These calculated values have been blurred a little, so none is exact

{"formula": "C", "sg": "Fd-3m", "case": "Cu atom at an interstitial site in the 0 charge state, diamond-cubic, unpaired electrons: 1", "xc": "approximate HSE06", "migration barrier (in all three dimensions) [eV]": 0.38}
{"formula": "HfSiO4", "sg": "I41/amd", "case": "Ag_i carrying total charge 0, zircon-type, unpaired electrons: 1", "xc": "approximate r2SCAN", "migration barrier (along [0 0 1]) [eV]": 0.31}
{"formula": "monoclinic ZrO2", "case": "mobile interstitial As with charge +5", "xc": "approximate r2SCAN", "migration barrier (along [1 0 1]) [eV]": 2.77}
{"formula": "Ga2O3", "case": "Si_Ga-V_Ga pair [-2], β-phase", "xc": "approximate r2SCAN", "remark": "r2SCAN's barrier changed by +0.40 eV from the smaller supercell to the larger, so it may not be converged in the cell's size", "migration barrier (within the (1 0 0) plane) [eV]": 2.81}
{"formula": "Y2O3", "sg": "Ia-3", "case": "Zn on Y moving with a neighbouring V_Y carrying total charge -4, bixbyite", "xc": "approximate r2SCAN", "remark": "The guest and the vacancy have formal charges of one sign, so they may repel, and be kept together only by the definition", "migration barrier (in all three dimensions) [eV]": 1.92}
{"formula": "β-Si3N4", "case": "mobile interstitial La carrying total charge +3", "xc": "approximate HSE06", "migration barrier (along [0 0 1]) [eV]": 0.22}
{"formula": "CaF2", "sg": "Fm-3m", "case": "Li hopping via vacancies, fluorite-type, on Ca's site, paired with a vacancy of Ca, charge -3", "xc": "approximate HSE06", "remark": "The guest and the vacancy have formal charges of one sign, so they may repel, and be kept together only by the definition", "migration barrier (in all three dimensions) [eV]": 1.84}
{"formula": "SnO2", "case": "mobile interstitial Cu in the +1 charge state, rutile", "xc": "approximate r2SCAN", "kinetic barrier to long-range diffusion (along [0 0 1]) [eV]": 0.01}
{"formula": "GaP", "sg": "F-43m", "case": "Hf on interstitial sites in charge state 0, zinc-blende, unpaired electrons: 2", "xc": "approximate r2SCAN", "migration barrier (in all three dimensions) [eV]": 0.93}
{"formula": "Al2O3", "sg": "C2/m", "case": "Zr_int carrying total charge +4, θ-phase", "xc": "approximate HSE06", "remark": "r2SCAN's barrier changed by +0.51 eV from the smaller supercell to the larger, so it may not be converged in the cell's size; In r2SCAN a form with the displaced host atom further from the guest, or the host further rearranged, lies up to 0.3 eV below the lowest compact form", "energy barrier for diffusion (excluding formation) (along [0 1 0]) [eV]": 2.14}
{"formula": "hexagonal La2O3", "case": "N_O bound to a nearest-neighbour O vacancy carrying total charge -1", "xc": "approximate r2SCAN", "remark": "At the highest saddle the closed shell isn't the lowest electronic state", "migration energy (within the (0 0 1) plane) [eV]": 1.94}
{"formula": "WS2", "sg": "P63/mmc", "case": "0 state of Mn_int, bulk 2H, unpaired electrons: 3", "xc": "approximate r2SCAN", "remark": "In r2SCAN, at the highest saddle, 1.0 electrons are in levels that lie above the host's conduction edge or under 0.15 eV below it, so they may be the host's, and the defect may not hold this charge there", "migration barrier (within the (0 0 1) plane) [eV]": 0.65}
{"formula": "fluorite-type NiSi2", "case": "Nb_Ni–V_Ni complex", "xc": "approximate r2SCAN", "remark": "The r2SCAN search in 96 sites also met a path whose top is at only about 2.6 eV", "migration enthalpy (in all three dimensions) [eV]": 3.14}
{"formula": "BAs", "case": "+2 state of the Hf interstitial, zinc-blende", "xc": "approximate HSE06", "migration barrier (in all three dimensions) [eV]": 2.21}
{"formula": "silicon", "case": "vacancy-assisted N on Si sites (with V_Si), q = 0, unpaired electrons: 1", "xc": "approximate r2SCAN", "remark": "The program warned of excitonic_instability at the lowest form or on the highest hop, so an electronic state may not be the lowest", "hopping barrier for long-range diffusion (in all three dimensions) [eV]": 3.51}
{"formula": "Y3Al5O12", "sg": "Ia-3d", "case": "S interstitial in charge state +2, garnet", "xc": "approximate HSE06", "kinetic barrier to long-range diffusion (in all three dimensions) [eV]": 1.28}
{"formula": "SiGe", "case": "F(i)(-1), ordered zinc-blende", "xc": "approximate r2SCAN", "migration barrier (in all three dimensions) [eV]": 0.75}
{"formula": "In2O3", "sg": "Ia-3", "case": "Cu migration by the interstitial mechanism, bixbyite, charge +2, unpaired electrons: 1", "xc": "approximate r2SCAN", "hopping barrier for long-range diffusion (in all three dimensions) [eV]": 0.21}
{"formula": "wurtzite ZnO", "case": "interstitial Mo atom, q = +3, unpaired electrons: 3", "xc": "approximate r2SCAN", "remark": "In r2SCAN a form with the displaced host atom further from the guest, or the host further rearranged, lies up to 0.2 eV below the lowest compact form", "kinetic barrier to long-range diffusion (within the (0 0 1) plane) [eV]": 1.24}
{"formula": "rhombohedral LaAlO3", "case": "interstitial F atoms [+1]", "xc": "approximate HSE06", "remark": "r2SCAN's barrier changed by +0.34 eV from the smaller supercell to the larger, so it may not be converged in the cell's size; At the highest saddle the closed shell isn't the lowest electronic state", "kinetic barrier to long-range diffusion (within the (0 0 1) plane) [eV]": 2.95}
{"formula": "InGaAs2", "case": "0 state of Pd(i), ordered zinc-blende", "xc": "approximate r2SCAN", "diffusion barrier (within the (0 0 1) plane) [eV]": 0.02}
{"formula": "Ta", "case": "C interstitial, bcc", "xc": "approximate r2SCAN", "migration barrier (in all three dimensions) [eV]": 1.67}
{"formula": "TiO2", "sg": "I41/amd", "case": "nitrogen migration by the interstitial mechanism, anatase, charge -1", "xc": "approximate r2SCAN", "activation energy for migration (within the (0 0 1) plane) [eV]": 1.53}
{"formula": "CdTe", "case": "interstitially diffusing Mg in the +2 charge state, zinc-blende", "xc": "approximate r2SCAN", "energy barrier for diffusion (excluding formation) (in all three dimensions) [eV]": 0.2}